Estimates for ideal, clean interfaces

Co2Si (101) [Pnma]/BiI3 (01-12) [R-3] stack by surrogate r²SCAN+rVV10 (remark: this method failed a lab check: work of separation) → ideal work of separation 1.61 J/m2
Mg (0001) [P63/mmc]/RbDyO2 (10-14) [R-3m] stack by surrogate r²SCAN+rVV10 (remark: this method failed a lab check: work of separation) → ideal work of separation 0.67 J/m2